We used a machine-learned model to estimate what the named method would give for every value below; these are not calculations or measurements. Some random noise has been added.

With estimated HSE, the E_b (positive = bound) for neutral pair from neutral constituents for Au on Si's site next to Hf on Si's site in diamond cubic Si (Fd-3m) is 0.8 eV.
We report the estimated HSE interstitial-to-cluster binding energy for the vacancy-centred SnV cluster in Ge with a single Zn interstitial attached (remark: all defects neutral) as 3.85 eV.
For a defect pair of a substitutional C dopant and a substitutional Mg dopant (CGe–MgGe) in α-Ge, the binding energy (positive if they attract) (between neutral defects) expected from estimated HSE is about 1.2 eV.
As for a dopant-vacancy complex of composition Zn3V in diamond cubic Si (Fd-3m) with Ag at an interstitial site attached (remark: all defects neutral), the incremental interstitial binding energy with estimated HSE comes out at 3.1 eV.
